# Learned estimates of DFT results for materials that may not exist (not simulated directly)

Q: What does ML-r²SCAN give for the NaGeS2 (100) surface [P2/m]?
A: The ionization potential is 4.50 eV.

Task: estimate the ML-r2SCAN+U result for the GeWO4 (21-30) surface [P6_3/m].
Answer: ionization potential 6.72 eV

Task: estimate the ML-r²SCAN result for the CdZn2Se3 (010) surface [Cmc2_1].
Answer: ionization potential 6.00 eV

Q: What does ML-r²SCAN give for the Sr2AlSbS2 (100) surface [Pnma]?
A: The ionization potential is 3.86 eV.

Task: estimate the ML-r²SCAN result for the NaAc2TaO6 (010) surface [P2_1/c].
Answer: ionization potential 5.55 eV

Task: estimate the ML-r2SCAN+rVV10 result for the Al2Ge2O7 (310) surface [Imm2].
Answer: ionization potential 7.82 eV

Q: What does ML-r2SCAN+U give for the KBi3O4Cl2 (010) surface [Cmcm]?
A: The ionization potential is 6.02 eV.

Q: What does ML-r2SCAN+rVV10 give for the InBiSe3 (10-1) surface [C2/m]?
A: The ionization potential is 5.60 eV.